Output of a DFT surrogate for possibly hypothetical materials

- monoclinic MnIn3O8 (Cm): ML-r2SCAN+U hole mass 4.2 m_e